ML estimates for possibly hypothetical materials (not simulated directly):

Q: What does ML-r2SCAN+rVV10 give for TaS2(0001) [P63/mmc] on a Na4OI2(001) [I4/mmm] substrate (remark: this method failed a lab check)?
A: The W_sep is 0.3 J/m².

Task: estimate the ML-DFT-r2SCAN result for 27.4Bi2O3–52.2PbO–20.4BaO glass (mol%) (remark: a learned potential made the glass).
Answer: ε(0) 18

Q: What does ML-r2SCAN+rVV10 with HSE06 band edges give for NbAs2(10-1) [C2/m]/MgB7(010) [Imma] (remark: this method failed a lab check)?
A: The electron Schottky barrier is 1.1 eV.

Q: What does ML-DFT-r2SCAN give for As22Ga11Si67 glass (remark: a learned potential made the glass)?
A: The ε(0) is 15.

Q: What does ML-DFT-HSE06 give for Ti20Ga9Se3S4 (space group P63/mcm)?
A: The predicted VBM–CBM gap is 0.0 eV.

Task: estimate the ML-DFT-r2SCAN result for the (111) surface of VMgTlCl6 (space group C2/c, monoclinic).
Answer: ionization potential (IP) 6.2 eV

Task: estimate the ML-DFT-r2SCAN result for glassy Co58Cr33Zr9 (remark: a learned potential made the glass).
Answer: material density 7.8 g/cc

Task: estimate the ML-DFT-r2SCAN result for a film of BeGa on a-ZrO2, interfacial oxygen 2 nm⁻² (remark: a learned potential made the glass; this method failed a lab check).
Answer: effective work function (EWF) 3.7 eV

Task: estimate the ML-DFT-PBEsol result for CdZr2C (space group R-3m, rhombohedral).
Answer: enthalpy of formation -0.6 eV/atom

Task: estimate the ML-r2SCAN with HSE06 band edges result for a vacant P site in SnCa2GeP4 (space group I-4, tetragonal) (remark: further charges may be stable).
Answer: trap level E_t − E_v (0/-) 1.1 eV

Task: estimate the ML-DFT-HSE06 result for Mo vacancy in MoSi63 (space group P-43m) (remark: further charges may be stable).
Answer: trap level E_t − E_v (0/-) 0.7 eV

Q: What does ML-DFT-r2SCAN give for Bi3CoHfLa (space group C2, monoclinic)?
A: The K_0 is 61 GPa.

Q: What does ML-DFT-r2SCAN give for Sc8InAg2 (space group Immm)?
A: The plasma frequency ω_p is 1.8 eV.

Task: estimate the ML-DFT-r2SCAN result for KNa4GeAs3 (space group Pnma).
Answer: shear elastic modulus 15 GPa

Task: estimate the ML-r2SCAN+rVV10 with HSE06 band edges result for I on Se's site in Mg2P2Se6 (space group R-3) (remark: further charges may be stable).
Answer: trap level E_t − E_v (+/0) 1.6 eV

Task: estimate the ML-HSE06 with spin–orbit coupling result for the Si1−xGex (x = 0.6875)/Si1−xGex (x = 0.125) interface, (001) orientation, at the in-plane lattice constant of Si0.5Ge0.5 (remark: this method failed a lab check).
Answer: valence band offset E_v(Si0.3125Ge0.6875) − E_v(Si0.875Ge0.125) 0.4 eV